Values estimated by a neural network

When Ca4AsCl5 (C2/m) is calculated with ML-r2SCAN, the electron effective mass is 0.6 m_e.
We ran an ML model of a learned potential on amorphous Sc25.6Si15O41.6N17.8 and found that its density is 3.5 g/cm³.
We ran ML-DD-RSH-CAM on the Bi_S defect in ordered CdSe0.75S0.25 (Pmn21) (remark: further charges may be stable) and found that its transition level above valence band (+1/0) is 1.0 eV.
When the V_O[0] defect in Ho2TeO2 (Immm) (O-rich) is calculated with ML-r2SCAN, the formation energy is 6.7 eV.
When the (011) surface of double perovskite Bi2NiMnO6 (P21/c) (from the bulk band edges) is calculated with ML-r2SCAN+U, the ionization potential is 4.9 eV.
We ran ML-r2SCAN on amorphous Al18.1Sr15.5B9.5O56.9 (remark: a learned potential made the glass) and found that its static dielectric constant is 9.
When RaSrCaTeO6 (P-1) is calculated with ML-DD-r2SCANH with spin-orbit coupling, the predicted band gap is 6.5 eV.
We ran ML-r2SCAN+rVV10 with HSE06 band edges on a cubic CaS(100)/cubic SiC2N4(110) heterostructure and found that its valence offset (film less substrate) is 1.4 eV.
We ran ML-r2SCAN and HSE06 on FeIn2S4 (I-42m) and found that its static dielectric constant is 9.
We ran ML-r2SCAN+rVV10 on Mo16H16Ag2F6N2O6Se4 (P-1) and found that its shear modulus is 23 GPa.
When bilayer Pt6AgTe6 is calculated with ML-r2SCAN+rVV10 (remark: this method failed a lab check), the work of separation is 0.64 J/m².
We ran ML-r2SCAN, quasi-harmonic to first order on Sm4RhCu3 (I422) and found that its mean linear thermal expansion at 300 K by r2SCAN is 13 10⁻⁶/K.
We ran ML-r2SCAN on the Vac_Re[0] defect in VReB2 (P4/mmm) (Re-rich) and found that its formation energy is 1.0 eV.
We ran ML-r2SCAN+rVV10 on amorphous Hf22.3Si8.8La2.7O66.2 (remark: a learned potential made the glass) and found that its Young's modulus is 115 GPa.
We ran ML-r2SCAN on a dilute Zn impurity in fcc Al and found that its heat of solution from its element is 0.2 eV.
We ran ML-r2SCAN on an amorphous SiO2–HfO2 dielectric stack whose boron oxide interlayer contains 3.6×10¹⁴ cations per square centimetre (remark: a learned potential made the glass; this method failed a lab check; the HfO2 is largely crystalline) and found that its threshold shift is -0.14 V.
When the (111) surface of Am5Si2Ge3F35 (P-4) (from the bulk band edges) is calculated with ML-r2SCAN, the ionization potential is 7.5 eV.
When a 4H SiC(10-10)/trigonal CaMg2N2(0001) heterostructure is calculated with ML-r2SCAN+rVV10 with HSE06 band edges, the valence offset (film less substrate) is -0.1 eV.
We ran ML-r2SCAN on Ca7Zr14MnNi7Pd5 (Fmmm) and found that its predicted band gap is 0.0 eV.
When KSbCdSiS4 (P1) is calculated with ML-r2SCAN+rVV10, the electron effective mass is 0.7 m_e.
When BN(0001) (layered boron nitride type) with a Pd(111) overlayer is calculated with ML-r2SCAN+rVV10 (remark: this method failed a lab check), the work of separation is 0.6 J/m².
We ran ML-r2SCAN+rVV10 with HSE06 band edges on monolayer ZrSe2 on CuZn(110) (remark: this method failed a lab check) and found that its electron barrier is 0.2 eV.
When Ga3BP4 (I-42m) is calculated with ML-r2SCAN+rVV10 (remark: without LO-TO splitting), the highest zone-center phonon is 629 cm-1.
We ran ML-r2SCAN+rVV10 on bilayer HfNBr (remark: this method failed a lab check) and found that its work of separation is 0.25 J/m².
We ran ML-r2SCAN+rVV10 with HSE06 band edges on rhombohedral perovskite-structured LaAlO3(11−20) with a Hf(0001) overlayer and found that its electron barrier is 1.0 eV.
We ran ML-r2SCAN+rVV10 with HSE06 band edges on the Ge_i defect in In2GeTe (I-42d) (optimal growth conditions for forming the defect) (remark: further charges may be stable) and found that its formation energy with Fermi level in mid gap is 1.8 eV.
When ZrO2(001) (tetragonal zirconia type) with a CuZn(110) overlayer is calculated with ML-r2SCAN+rVV10 (remark: this method failed a lab check), the work of separation is 0.8 J/m².
We ran ML-HSE06 on Sb on Sr's site in Sr2AlSbO5 (P21/c) (remark: further charges may be stable) and found that its transition level above valence band (+1/0) is 2.8 eV.
When CrOF (P1) is calculated with ML-r2SCAN (remark: without LO-TO splitting), the highest zone-center phonon is 685 cm-1.
When CaRh4Al4 (I4/m) is calculated with ML-r2SCAN, the shear modulus is 42 GPa.
When ScAl3 on a ZnS(110) substrate is calculated with ML-r2SCAN, the interface energy is 0.0 J/m².
We ran ML-r2SCAN on the (10-12) surface of Zr4SiC2 (P63/mmc) and found that its work function is 3.4 eV.